{"compound": "V-Rh-Pd compound V3Rh3Pd2", "space_group": "Pmm2", "system": "(110) face", "method": "ML-BEEF-vdW, on RPBE's structures", "CO adsorption energy (BEEF-vdW) [eV]": -1.76}
{"compound": "TiWSi (titanium tungsten silicide)", "space_group": "Fmmm", "system": "(111) face", "method": "ML-RPBE", "O adsorption energy (RPBE) [eV]": -1.94}
{"compound": "La-Co-Cu compound La2Co6Cu", "space_group": "Fm-3m", "system": "(110) face", "method": "ML-RPBE", "*CO adsorption energy ΔE from RPBE [eV]": -1.93}
{"compound": "RbY2Bi20V12O24Se10", "space_group": "P4mm", "system": "(001) surface", "method": "ML-r2SCAN", "energy of hydrogen adsorption with the regularized-restored SCAN (r²SCAN) functional [eV]": 0.01}
{"compound": "RhWB2 (rhodium tungsten boride)", "space_group": "Amm2", "system": "(001) face", "method": "ML-RPBE", "O adsorption energy (RPBE) [eV]": 0.03}
{"compound": "La6Co2N (lanthanum cobalt nitride)", "space_group": "C2/m", "system": "(31-1) face", "method": "ML-BEEF-vdW, on RPBE's structures", "adsorption energy ΔE_H calculated with the BEEF-vdW functional [eV]": -0.75}
{"compound": "Mo2N3 (molybdenum nitride)", "space_group": "Pnma", "system": "(100) face", "method": "ML-RPBE", "N adsorption energy (RPBE) [eV]": 0.63}
{"compound": "Sc5CSb3", "space_group": "P63/mcm", "system": "(10-10) face", "method": "an ML model of the study of adsorption in HSE06+D4 (starting from r2SCAN's structures)", "HSE06-D4 E_ad of H [eV]": -0.97}
{"compound": "EuIrSi3", "space_group": "I4mm", "system": "(100) surface", "method": "ML-RPBE", "H adsorption energy (RPBE) [eV]": -0.31}
{"compound": "KSc4SiTe5", "space_group": "C2/m", "system": "(131) surface", "method": "an ML model of the study of adsorption in HSE06 (starting from r2SCAN's structures)", "HSE06-calculated hydrogen adsorption energy ΔE_H [eV]": -0.70}
{"compound": "RuB", "space_group": "Cmcm", "system": "(111) surface", "method": "ML-BEEF-vdW, on RPBE's structures", "adsorption energy ΔE_O calculated with the BEEF-vdW functional [eV]": -0.55}
{"compound": "CdSiN2", "space_group": "I-42d", "system": "(110) face", "method": "ML-r2SCAN", "energy of sulfur adsorption with the regularized-restored SCAN (r²SCAN) functional [eV]": -0.82}
{"compound": "Ni-Pt compound NiPt", "space_group": "Pm-3m", "system": "(100) face", "method": "ML-r2SCAN", "energy of hydrogen adsorption with the regularized-restored SCAN (r²SCAN) functional [eV]": -0.59}
{"compound": "CuInSe2 (copper indium selenide)", "space_group": "I-42d", "system": "(110) face", "method": "ML-RPBE", "O adsorption energy (RPBE) [eV]": 2.12}
{"compound": "LiY2GaO", "space_group": "P4/mmm", "system": "(001) surface", "method": "ML-r2SCAN", "ΔE_ads(H2O) at the r²SCAN level [eV]": -1.00}
{"compound": "ScYO2(O2)", "space_group": "Cm", "system": "(001) surface", "method": "an ML model of the study of adsorption in HSE06 (starting from r2SCAN's structures)", "HSE06-calculated fluorine adsorption energy ΔE_F [eV]": 1.14}
{"compound": "Co-Ga compound Co2Ga3", "space_group": "R-3m", "system": "(0001) face", "method": "ML-RPBE", "N adsorption energy (RPBE) [eV]": 0.46}
{"compound": "Y-Pt compound YPt5", "space_group": "P6/mmm", "system": "(0001) face", "method": "ML-r2SCAN", "ΔE_ads(CO) at the r²SCAN level [eV]": -2.20}
{"compound": "PdAgAl", "space_group": "Amm2", "system": "(011) surface", "method": "ML-r2SCAN", "energy of hydrogen adsorption with the regularized-restored SCAN (r²SCAN) functional [eV]": -0.29}
{"compound": "LaRh3B2 (lanthanum rhodium boride)", "space_group": "P6/mmm", "system": "(10-10) face", "method": "ML-r2SCAN", "energy of fluorine adsorption with the regularized-restored SCAN (r²SCAN) functional [eV]": -2.53}
{"compound": "Ni4CoMn4Li3Ge4", "space_group": "P-43m", "system": "(110) face", "method": "an ML model of the study of adsorption in HSE06+D4 (starting from r2SCAN's structures)", "HSE06-D4 E_ad of C [eV]": 1.90}
{"compound": "TbSi3B2", "space_group": "P6/mmm", "system": "(10-10) surface", "method": "ML-RPBE", "N adsorption energy (RPBE) [eV]": -0.72}
{"compound": "AgNi6S8 (silver nickel sulfide)", "space_group": "R-3", "system": "(21-31) face", "method": "ML-RPBE", "O adsorption energy (RPBE) [eV]": 1.42}
{"compound": "MgSb2Te4", "space_group": "C2/m", "system": "(111) face", "method": "ML-RPBE", "*CO adsorption energy ΔE from RPBE [eV]": -0.17}
{"compound": "Pr3TaO7", "space_group": "Cmcm", "system": "(100) surface", "method": "an ML model of the study of adsorption in HSE06 (starting from r2SCAN's structures)", "OH adsorption energy (HSE06) [eV]": 1.15}
{"compound": "Pd5Ru4Ge (palladium ruthenium germanide)", "space_group": "C2/m", "system": "(100) face", "method": "ML-RPBE", "H adsorption energy (RPBE) [eV]": -0.21}
{"compound": "Co2RhIn5", "space_group": "Pnnm", "system": "(120) surface", "method": "ML-RPBE", "S adsorption energy (RPBE) [eV]": -1.11}
{"compound": "Zr-Fe-Al compound ZrFeAl", "space_group": "Imma", "system": "(011) face", "method": "ML-RPBE", "H adsorption energy (RPBE) [eV]": -0.68}
{"compound": "GaPbIO6", "space_group": "P312", "system": "(0001) face", "method": "ML-RPBE", "H adsorption energy (RPBE) [eV]": 0.00}
{"compound": "Tb-Fe-Pb compound Tb2Fe2Pb", "space_group": "P4/mbm", "system": "(201) face", "method": "an ML model of the study of adsorption in HSE06 (starting from r2SCAN's structures)", "HSE06-calculated sulfur adsorption energy ΔE_S [eV]": -2.96}
{"compound": "Bi2Ti2O7 (bismuth titanium oxide)", "space_group": "Cmc21", "system": "(110) face", "method": "ML-RPBE", "H adsorption energy (RPBE) [eV]": 0.41}
{"compound": "AsIrAu13", "space_group": "P21", "system": "(001) face", "method": "ML-RPBE", "H adsorption energy (RPBE) [eV]": 0.04}